Task: estimate the ML-DFT-r2SCAN result for Zn₂RuMn (Immm, No. 71).
Answer: elastic shear modulus 62 GPa

Q: What does ML-DFT-r2SCAN give for the crystalline MoPd–amorphous HfO₂ interface (remark: a learned potential made the glass; this method failed a lab check)?
A: The eWF is 4.36 eV.

Q: What does ML-r2SCAN+rVV10 give for Tl2CuVSe4 (Pmn21)?
A: The hole effective mass mh* is 1.07 m_e.

Q: What does ML-DFT-r2SCAN give for BiMg₅La₆ (Cmmm, No. 65)?
A: The bulk elastic modulus is 36.9 GPa.

Task: estimate the ML-DFT-r2SCAN result for P in Ni at 850 K.
Answer: GB segregation free energy -1.01 eV

Task: estimate the ML-r2SCAN with HSE06 band edges result for NbRh3 on InGaAs2(001) (remark: this method failed a lab check).
Answer: Schottky barrier to the conduction band 0.02 eV

Q: What does ML-DFT-r2SCAN give for Cu₂La₂AsO₂Se (P3̄m1, No. 164)?
A: The elastic shear modulus is 39.7 GPa.

Task: estimate the ML-DFT-r2SCAN result for PdZn on AlAs(001).
Answer: interfacial energy 0.89 J m-2

Task: estimate the ML-r2SCAN+rVV10 result for Ho₄Sb₃S (Pmmm, No. 47) (remark: 4f levels left out).
Answer: estimated band gap Eg 0.00 eV

Task: estimate the ML-r2SCAN+D4 result for Y2TeCl2 (R-3m).
Answer: elastic shear modulus 11.7 GPa

Q: What does ML-r2SCAN+rVV10 give for amorphous Si52B27Al21 oxide (remark: a learned potential made the glass)?
A: The ρ is 2.20 g cm⁻³.

Task: estimate the ML-DFT-r2SCAN result for RhGa₃O₆ (C2/m, No. 12).
Answer: elastic shear modulus 72 GPa

Q: What does ML-DFT-HSE06 give for Ba3TiNb4O15 (P4bm)?
A: The estimated band gap Eg is 3.71 eV.

Q: What does ML-DFT-r2SCAN give for Zn₂Nb₄CN (P3̄m1, No. 164)?
A: The estimated band gap Eg is 0.00 eV.

Q: What does ML-DFT-r2SCAN give for La₂SrF₈ (Cm, No. 8)?
A: The hole effective mass mh* is 6.3 m_e.

Q: What does ML-DFT-r2SCAN give for a-In₂₄.₃Ga₁₃.₄Zn₂.₈O₅₉.₄ (remark: a learned potential made the glass)?
A: The DC dielectric constant is 14.6.

Q: What does ML-DFT-HSE06 give for a Ga-on-Al antisite in Al₂GaN₃ (I4₁/a, No. 88) (remark: further charges may be stable)?
A: The charge-state transition level (0/1-) referenced to the VBM is 4.74 eV.

Q: What does an ML model of a dielectric-dependent hybrid+SOC give for the junction between β-Ga₂O₃ and β-Al₁.₅In₀.₅O₃ on β-Al₀.₅In₀.₂₅Ga₁.₂₅O₃(2̄01) (remark: this method failed a lab check)?
A: The barrier height for holes going from the first layer to the second layer is 0.09 eV.

Task: estimate the ML model of the study of a defect (r2SCAN, against HSE06's band edges, with one trapped carrier's self-interaction removed) result for a substitutional Co impurity at the Si site in SiC (P6₃mc, No. 186) (remark: further charges may be stable).
Answer: defect formation energy for a midgap Fermi level, minimized over the allowed atomic chemical potentials 3.82 eV

Task: estimate the ML-DFT-r2SCAN result for the (11-20) surface of Sr24CeZr5O36 (P-3).
Answer: valence band maximum below the vacuum level 4.00 eV

Q: What does ML-HSE06+SOC give for the junction between Al₀.₅Ga₀.₅As₀.₆₂₅Sb₀.₃₇₅ and GaAs₀.₉₃₇₅P₀.₀₆₂₅ on GaAs(001) (remark: this method failed a lab check)?
A: The barrier height for electrons going from the first layer to the second layer is -0.27 eV.

Q: What does ML-DFT-r2SCAN give for a (100) slab of Ce₆HfZrSiBi (P4/mmm, No. 123)?
A: The WF is 2.96 eV.

Task: estimate the ML-DFT-r2SCAN result for Sc₃YLa (C2/m, No. 12).
Answer: estimated band gap Eg 0.00 eV

Task: estimate the ML-DFT-r2SCAN result for a neutral N vacancy in MnCr₄N₂ (Cmcm, No. 63) (N-rich).
Answer: defect formation energy 2.22 eV

Q: What does ML-DFT-r2SCAN give for a (100) slab of MgSrF₄ (C2/c, No. 15)?
A: The valence band maximum below the vacuum level is 8.35 eV.

Q: What does ML-r2SCAN+rVV10 give for Fm-3m LiF(100) on P4/nmm CaHI(001) (remark: this method failed a lab check)?
A: The work per unit area to separate the interface into two free surfaces is 0.17 J m-2.

Task: estimate the ML-DFT-HSE06 result for GdNa₃I₃Br₃ (Cm, No. 8).
Answer: estimated band gap Eg 4.16 eV

Q: What does ML-DFT-r2SCAN give for Al₂AgMg (Pnma, No. 62)?
A: The elastic shear modulus is 33.4 GPa.

Q: What does ML-DFT-r2SCAN give for ZnSe (001) contacted by ScGe?
A: The interfacial energy is -0.81 J m-2.

Q: What does an ML model of the study of adsorption in HSE06+D4 (starting from r2SCAN's structures) give for the (0001) surface of ScGa3Au2 (P-3m1)?
A: The HSE06+D4 adsorption energy of hydrogen is 0.09 eV.

Q: What does ML-DFT-r2SCAN give for AlNbB (C2/m, No. 12)?
A: The estimated band gap Eg is 0.00 eV.

Task: estimate the ML-r2SCAN+rVV10 result for Al(111) on NaCl(001) (rock salt structure) (remark: this method failed a lab check).
Answer: reversible work per unit area to separate the interface into two free surfaces 0.23 J m-2